| formula | symmetry | system | theory | remark | result |
|---|---|---|---|---|---|
| BaZnOS (010) | Cmcm, orthorhombic | from the bulk band edges | ML-HSE06 hybrid DFT | - | valence band maximum below the vacuum level 6.28 eV |
| amorphous Se21Ge6As11Te62 | - | - | an ML model of a learned potential | - | volumetric mass density 5.26 g/cc |
| wolframite-type ZnWO4(010) covered by rhombohedral MgB9N(0001) | - | - | ML-r2SCAN+rVV10 | this method failed a lab check | ideal work of separation 1.32 J/m^2 |
| ScCoGe | Cmcm | (021) surface | ML-r2SCAN meta-GGA | - | work function 3.35 eV |
| SrZr0.75Ge0.25O3/KTaO3 on SrZr0.75Ge0.25O3(001) | - | - | an ML model of a dielectric-dependent hybrid+SOC | this method failed a lab check | band offset VBM(SrZr0.75Ge0.25O3) − VBM(KTaO3) -0.35 eV |
| Li3Hf6Hg5Bi3 | P-62m, hexagonal | - | ML-r2SCAN meta-GGA | - | α_V/3 at 300 K 14.0 ppm/°C |
| Cu6Au3Si (001) | C2/m, monoclinic | - | ML-r2SCAN meta-GGA | - | surface energy σ 1.03 J/m^2 |
| CuZn(110)–1L-BiOBr interface | - | - | ML-r2SCAN+rVV10 | - | unrelaxed work of adhesion 0.31 J/m^2 |
| Cs2Ti6O13 | C2/m, monoclinic | - | ML-r2SCAN meta-GGA | without LO-TO splitting | maximum zone-center phonon frequency (no LO-TO splitting) 902 cm⁻¹ |
| stack of two TcO3F monolayers | - | - | ML-r2SCAN+rVV10 | this method failed a lab check | W_sep 0.277 J/m^2 |
| MoSi2(110)–1L-α-In2Se3 (tetrahedral In down) interface | - | - | ML-r2SCAN+rVV10 with HSE06 band edges | this method failed a lab check | n-type Schottky barrier 0.15 eV |
| Cu10Ni50Zr40 amorphous alloy | - | - | ML-r2SCAN meta-GGA | a learned potential made the glass; the modulus is about 15% above a fully relaxed glass's | E-modulus 93 GPa |
| Ag2CuSbAs4 (102) | I-42m, tetragonal | - | ML-r2SCAN+rVV10 | - | surface energy σ 0.52 J/m^2 |
| a-Y0.83Al0.17O0.63N0.58 | - | - | ML-r2SCAN with HSE06's shift | a learned potential made the glass; this method failed a lab check | estimated E_Tauc 3.16 eV |
| Be2ZnGa12Te3P12 | Cm, monoclinic | - | ML-r2SCAN meta-GGA | - | ε_∞ (r2SCAN) 9.4 |
| Ge3TeSe2 | Cmc21, orthorhombic | - | ML-r2SCAN and r2SCAN+rVV10 | - | optical permittivity ε_opt 15.7 |